| formula | method | remark | work of separation [J/m²] |
|---|---|---|---|
| Pm-3m BaZrO3(110) on P4/nmm PrSF(001) | ML-r2SCAN+rVV10 | this method failed a lab check | 1.18 |
| Pm-3m SrTiO3(100) on Pca21 Bi2MoO6(100) | ML-r2SCAN+rVV10 | this method failed a lab check | 1.49 |
| YSF(10$\bar{1}$0) [P6$_3$/mmc] on KYS$_2$(0001) [R$\bar{3}$m] | ML-r2SCAN+rVV10 | this method failed a lab check | 0.27 |
| WSi$_2$(001) [I4/mmm] on SiB$_3$(010) [Imma] | ML-r2SCAN+rVV10 | this method failed a lab check | 3.06 |
| R-3c ZnCO3(10-14) on Pnma Sb2S3(101) | ML-r2SCAN+rVV10 | this method failed a lab check | 0.36 |
| YSi(010) [Cmcm] on Nb$_2$B$_3$(010) [Cmcm] | ML-r2SCAN+rVV10 | this method failed a lab check | 2.80 |
| Si(100) [Fd$\bar{3}$m] on Nd$_2$O$_2$S(0001) [P$\bar{3}$m1] | ML-r2SCAN+rVV10 | this method failed a lab check | 1.33 |
| RbSmSe$_2$(10$\bar{1}$4) [R$\bar{3}$m] on PbSe(100) [Fm$\bar{3}$m] | ML-r2SCAN+rVV10 | this method failed a lab check | 0.72 |
| Ag$_2$MoO$_4$(110) [Fd$\bar{3}$m] on NaI(100) [Fm$\bar{3}$m] | ML-r2SCAN+rVV10 | this method failed a lab check | 0.53 |
| P42/ncm AuBr(001) on P42/mnm MgF2(110) | ML-r2SCAN+rVV10 | this method failed a lab check | 0.20 |
| TlAgTe(101) [Pnma] on Ni$_2$Ge(001) [Pnma], lattice match 3 | ML-r2SCAN+rVV10 | this method failed a lab check | 1.68 |
| Fd-3m HfMo2(110) on Cmcm ZrSi2(001) | ML-r2SCAN+rVV10 | this method failed a lab check | 4.22 |
| Pmc21 InGaN2(100) [wurtzite (11-20)] on R-3m KErTe2(0001) | ML-r2SCAN+rVV10 | this method failed a lab check | 0.45 |
| NiAl(111) [Pm$\bar{3}$m] on Si(110) [Fd$\bar{3}$m] | ML-r2SCAN+rVV10 | this method failed a lab check | 3.34 |
| P63/mmc NbSe2(0001) on Pmn21 Cu2HgSiS4(010) | ML-r2SCAN+rVV10 | this method failed a lab check | 0.34 |
| LaCu$_2$(0001) [P6/mmm] on NaF(100) [Fm$\bar{3}$m] | ML-r2SCAN+rVV10 | this method failed a lab check | 0.42 |
| Pd(111) [Fm$\bar{3}$m] on Mo$_3$Te$_4$(01$\bar{1}$2) [R$\bar{3}$] | ML-r2SCAN+rVV10 | this method failed a lab check | 1.86 |
| P4/nmm HfSiS(001) on I-42d AgAlSe2(103) | ML-r2SCAN+rVV10 | this method failed a lab check | 0.35 |
| Zr(10$\bar{1}$1) [P6$_3$/mmc] on ScSi(010) [Cmcm] | ML-r2SCAN+rVV10 | this method failed a lab check | 2.70 |
| Cu$_3$NbSe$_4$(110) [P$\bar{4}$3m] on WSe$_2$(0001) [P6$_3$/mmc] | ML-r2SCAN+rVV10 | this method failed a lab check | 0.38 |
| Mg(0001) [P6$_3$/mmc] on BaSnO$_3$(100) [Pm$\bar{3}$m] | ML-r2SCAN+rVV10 | this method failed a lab check | 2.36 |
| Fm-3m LiCl(100) on P63/mmc Ti3Al(10-10) | ML-r2SCAN+rVV10 | this method failed a lab check | 0.89 |
| P63/mmc AuSn(10-11) on P63/mmc WB2(10-12) | ML-r2SCAN+rVV10 | this method failed a lab check | 2.38 |
| P-3m1 CaZn2As2(0001) on Ia-3 AgSbF6(100) | ML-r2SCAN+rVV10 | this method failed a lab check | 0.68 |